# Approximate values from a learned model for materials that may not exist

With ML-r2SCAN, we obtain for Lu3Au on amorphous SiO2 (remark: a learned potential made the glass; this method failed a lab check) an EWF of 3.32 eV.
With ML-r2SCAN, we obtain for a FeTi/HfO2 gate stack (remark: a learned potential made the glass; this method failed a lab check) an EWF of 3.61 eV.
With ML-r2SCAN, we obtain for a largely disordered MnZr/HfO2 gate stack (remark: a learned potential made the glass; this method failed a lab check) an EWF of 3.55 eV.
Calculations on a crystalline TaAg/Al2O3 gate stack, interfacial oxygen 2 nm⁻² with ML-r2SCAN (remark: a learned potential made the glass; this method failed a lab check) yield an EWF of 4.10 eV.
With ML-r2SCAN, we obtain for an Ag3W/ZrO2 gate stack (remark: a learned potential made the glass; this method failed a lab check) an EWF of 4.02 eV.
Calculations on a Mo3Sn/ZrO2 gate stack with ML-r2SCAN (remark: a learned potential made the glass; this method failed a lab check) yield an EWF of 4.18 eV.
Calculations on a Pd3Ca/ZrO2 gate stack with ML-r2SCAN (remark: a learned potential made the glass; this method failed a lab check) yield an EWF of 4.15 eV.
Calculations on a Ba3Pb/SiO2 gate stack with ML-r2SCAN (remark: a learned potential made the glass; this method failed a lab check) yield an EWF of 2.79 eV.
Calculations on Mo3In on amorphous Al2O3 with ML-r2SCAN (remark: a learned potential made the glass; this method failed a lab check) yield an EWF of 4.08 eV.
With ML-r2SCAN, we obtain for a NiPd/HfO2 gate stack (remark: a learned potential made the glass; this method failed a lab check) an EWF of 4.64 eV.
With ML-r2SCAN, we obtain for a RhCo/ZrO2 gate stack (remark: a learned potential made the glass; this method failed a lab check) an EWF of 4.67 eV.
With ML-r2SCAN, we obtain for a largely disordered IrSc/Al2O3 gate stack (remark: a learned potential made the glass; this method failed a lab check) an EWF of 3.66 eV.
Calculations on a largely disordered ZrIr/Al2O3 gate stack, interfacial oxygen 2 nm⁻² with ML-r2SCAN (remark: a learned potential made the glass; this method failed a lab check) yield an EWF of 3.81 eV.
With ML-r2SCAN, we obtain for a largely disordered PtTl/ZrO2 gate stack (remark: a learned potential made the glass; this method failed a lab check) an EWF of 4.31 eV.
With ML-r2SCAN, we obtain for a Zn3Mg/SiO2 gate stack (remark: a learned potential made the glass; this method failed a lab check) an EWF of 3.61 eV.
With ML-r2SCAN, we obtain for a Tc3Tl/Al2O3 gate stack (remark: a learned potential made the glass; this method failed a lab check) an EWF of 4.13 eV.
Calculations on Fe3Lu on amorphous Al2O3 with ML-r2SCAN (remark: a learned potential made the glass; this method failed a lab check) yield an EWF of 3.64 eV.
With ML-r2SCAN, we obtain for a largely disordered CaTi/HfO2 gate stack (remark: a learned potential made the glass; this method failed a lab check) an EWF of 3.34 eV.
With ML-r2SCAN, we obtain for a Sr3Ti/Al2O3 gate stack, interfacial oxygen 4.5 nm⁻² (remark: a learned potential made the glass; this method failed a lab check) an EWF of 3.15 eV.
Calculations on an Al3Sb/HfO2 gate stack with ML-r2SCAN (remark: a learned potential made the glass; this method failed a lab check) yield an EWF of 3.46 eV.
Calculations on a crystalline Ti3ZrN4/SiO2 gate stack with ML-r2SCAN (remark: a learned potential made the glass; this method failed a lab check) yield an EWF of 3.35 eV.
With ML-r2SCAN, we obtain for a crystalline IrRu/HfSiO4 gate stack (remark: a learned potential made the glass; this method failed a lab check) an EWF of 5.11 eV.
With ML-r2SCAN, we obtain for a Zn3Rh/SiO2 gate stack (remark: a learned potential made the glass; this method failed a lab check) an EWF of 3.86 eV.
With ML-r2SCAN, we obtain for an Ag3In/Al2O3 gate stack (remark: a learned potential made the glass; this method failed a lab check) an EWF of 4.02 eV.
Calculations on a crystalline TaZrN2/SiO2 gate stack with ML-r2SCAN (remark: a learned potential made the glass; this method failed a lab check) yield an EWF of 4.40 eV.
Calculations on a crystalline MoScN2/ZrO2 gate stack, interfacial oxygen 7 nm⁻² with ML-r2SCAN (remark: a learned potential made the glass; this method failed a lab check) yield an EWF of 4.10 eV.
Calculations on a Rh3Ti/ZrO2 gate stack, interfacial oxygen 7 nm⁻² with ML-r2SCAN (remark: a learned potential made the glass; this method failed a lab check) yield an EWF of 5.17 eV.
Calculations on a Cd3Pb/HfO2 gate stack with ML-r2SCAN (remark: a learned potential made the glass; this method failed a lab check) yield an EWF of 3.94 eV.
With ML-r2SCAN, we obtain for a Zr3Sr/ZrO2 gate stack (remark: a learned potential made the glass; this method failed a lab check) an EWF of 3.55 eV.
Calculations on an Os3Al/SiO2 gate stack with ML-r2SCAN (remark: a learned potential made the glass; this method failed a lab check) yield an EWF of 4.32 eV.
With ML-r2SCAN, we obtain for a largely disordered MgZn/HfO2 gate stack (remark: a learned potential made the glass; this method failed a lab check) an EWF of 3.38 eV.
Calculations on a SiCu/ZrO2 gate stack with ML-r2SCAN (remark: a learned potential made the glass; this method failed a lab check) yield an EWF of 3.99 eV.